BAs(110) with a Rh overlayer by ML-DFT-r2SCAN -> interface energy per unit area 0.23 J m-2
4H-SiC(0001) with a TiGe2 overlayer by ML-DFT-r2SCAN -> interface energy per unit area 1.65 J m-2
InAs(110) with an AuAl2 overlayer by ML-DFT-r2SCAN -> interface energy per unit area 0.72 J m-2
AlGaN2(0001) with a Zr5Ge3 overlayer by ML-DFT-r2SCAN -> interface energy per unit area 0.80 J m-2
InGaP2(110) with a Nb3Au2 overlayer by ML-DFT-r2SCAN -> interface energy per unit area 0.23 J m-2
GaAs(001) with a CrP2 overlayer by ML-DFT-r2SCAN -> interface energy per unit area 1.38 J m-2
Ga2AsSb(110) with a Nb3Pt overlayer by ML-DFT-r2SCAN -> interface energy per unit area 0.73 J m-2
InAlAs2(110) with a Pt3In overlayer by ML-DFT-r2SCAN -> interface energy per unit area 0.15 J m-2